ML-HSE06 + SOC predicts that Al0.9375In0.0625Sb/GaSb0.9375P0.0625 on a (001) GaSb substrate (remark: this method failed a lab check) has an electron barrier from the first layer into the second of -0.50 eV.
ML-r2SCAN with HSE06 band edges predicts that a HfPt3 contact to 4H-SiC(000-1) (remark: this method failed a lab check) has an electron barrier of 1.09 eV.
ML-DD-RSH-CAM predicts that Au_Be in beryllium oxide [P63mc, no. 186] (remark: further charges may be stable) has a transition level above valence band (+1/0) of 3.69 eV.
ML-r2SCAN+rVV10 on a learned potential's paths predicts that diffusion of interstitial S in Mg2SeS [P3m1, no. 156] (path: the easiest) has a migration barrier of 0.58 eV.
ML-r2SCAN meta-GGA predicts that Y4CO [P2/m, no. 10] has a plasma frequency of 2.32 eV.
ML-r2SCAN+U gives Sn14Ni7VCsF47 [P-1, no. 2] a mean electron mass of 17.9 electron masses.
ML-r2SCAN meta-GGA gives BaEr2CdO5 [Ama2] a hole mass of 1.58 m_e.
ML-r2SCAN+rVV10 with HSE06 band edges predicts that monolayer GaTe on NbC(100) (remark: this method failed a lab check) has an electron barrier of 0.30 eV.
ML-r2SCAN with HSE06's shift predicts that amorphous Si6Te44Se50 (remark: a learned potential made the glass; this method failed a lab check) has a predicted Tauc gap of 0.82 eV.
ML-r2SCAN meta-GGA gives InAuY2 [P4/mmm, no. 123] an energy of formation of -0.77 eV per atom.
an ML model of a dielectric-dependent hybrid + SOC gives KSb0.25Nb0.75O3/CaSnO3 on a (001) SrTiO3 substrate (remark: this method failed a lab check) an electron barrier from the first layer into the second of 1.46 eV.
ML-r2SCAN meta-GGA gives a NbMnGe contact to Ge(111) an interface energy of 1.47 J/m².
ML-r2SCAN meta-GGA predicts that InPdLa2O6 [P21/c, no. 14] has a hole mass of 3.7 m_e.
ML-HSE06 hybrid DFT predicts that SrGe7N10 [Pc] has a predicted band gap of 3.78 eV.
ML-r2SCAN+U gives PuBiK2O6 [Fm-3m, no. 225] (remark: without LO-TO splitting) a top optical phonon of 710 cm⁻¹.
ML-r2SCAN+rVV10 gives the (001) face of InSn4Se2 [Cmcm, no. 63] a work function of 4.41 eV.